These calculated values have been blurred a little, so none is exact.

What does approximate r²SCAN+rVV10 with HSE06 band edges give for the Ev(ZrS₂) - Ev(HfSe₂) of hafnium diselenide/zirconium disulfide bilayer (remark: this method failed a lab check: barrier for holes)? -0.8 eV.
For the Ev(HfSe₂) - Ev(PbFI) for PbFI/hafnium diselenide bilayer (remark: this method failed a lab check: barrier for holes), the approximate r²SCAN+rVV10 with HSE06 band edges value is about 1.3 eV.
As for lanthanum oxychloride/arsenene bilayer (remark: this method failed a lab check: barrier for holes), the Ev(arsenene) - Ev(LaOCl) with approximate r²SCAN+rVV10 with HSE06 band edges comes out at 1.59 eV.
For reference, the approximate r²SCAN+rVV10 with HSE06 band edges Ev(PtTe₂) - Ev(SrFI) for SrFI/platinum ditelluride bilayer (remark: this method failed a lab check: barrier for holes) is about 2.63 eV.
The approximate r²SCAN+rVV10 with HSE06 band edges number for the Ev(antimonene) - Ev(MoTe₂) of molybdenum ditelluride/antimonene bilayer (remark: this method failed a lab check: barrier for holes) is -0.31 eV.
Using approximate r²SCAN+rVV10 with HSE06 band edges, we find that the Ev(MoTeS) - Ev(CH) for CH/MoTeS bilayer (remark: unreliable, as it has next to no gap; this method failed a lab check: barrier for holes) is -0.76 eV.
In approximate r²SCAN+rVV10 with HSE06 band edges, the Ev(PtSe₂) - Ev(WSeS) associated with WSeS on PtSe2 (remark: this method failed a lab check: barrier for holes) is -0.5 eV.
If you need the Ev(phosphorene) - Ev(WSTe) for WSTe/phosphorene bilayer (remark: this method failed a lab check: barrier for holes), approximate r²SCAN+rVV10 with HSE06 band edges gives about -0.92 eV.
Note that the approximate r²SCAN+rVV10 with HSE06 band edges Ev(PtTe₂) - Ev(Mo₀.₅W₀.₅Te₂) for MoₓW₁₋ₓTe₂ (x = 0.5)/platinum ditelluride bilayer (remark: this method failed a lab check: barrier for holes) is about 1.12 eV.
Next is SnSb₂Te₄/Bi₂Te₂S bilayer (remark: unreliable, as it has next to no gap; this method failed a lab check: barrier for holes), where approximate r²SCAN+rVV10 with HSE06 band edges puts the Ev(Bi₂Te₂S) - Ev(SnSb₂Te₄) at -0.57 eV.
With the approximate r²SCAN+rVV10 with HSE06 band edges functional, the Ev(PtS₂) - Ev(Mo₀.₂₅W₀.₇₅S₂) for MoₓW₁₋ₓS₂ (x = 0.25)/platinum disulfide bilayer (remark: this method failed a lab check: barrier for holes) works out to about -1.1 eV.
The value we adopt for the approximate r²SCAN+rVV10 with HSE06 band edges Ev(CaI₂) - Ev(BN) of boron nitride/calcium iodide bilayer (remark: this method failed a lab check: barrier for holes) is about -0.97 eV.
Evaluating the Ev(WTeS) - Ev(WTe₂) for tungsten ditelluride/WTeS bilayer (remark: this method failed a lab check: barrier for holes) with approximate r²SCAN+rVV10 with HSE06 band edges gives about -1.67 eV.
The approximate r²SCAN+rVV10 with HSE06 band edges functional places the Ev(WSi₂N₄) - Ev(MgCl₂) for magnesium chloride/WSi₂N₄ bilayer (remark: this method failed a lab check: barrier for holes) at 3.7 eV.
This section concerns MoSSe/molybdenum disulfide bilayer (remark: this method failed a lab check: barrier for holes), whose Ev(MoS₂) - Ev(MoSSe) in approximate r²SCAN+rVV10 with HSE06 band edges is -0.23 eV.
Within the approximate r²SCAN+rVV10 with HSE06 band edges approximation, the Ev(WSSe) - Ev(HfS₃) for HfS3 on WSSe (remark: this method failed a lab check: barrier for holes) takes the value about 1.51 eV.
We report the approximate r²SCAN+rVV10 with HSE06 band edges Ev(SnS₂) - Ev(Mo₀.₅W₀.₅Se₂) for MoₓW₁₋ₓSe₂ (x = 0.5)/tin disulfide bilayer (remark: this method failed a lab check: barrier for holes) as about -1.9 eV.
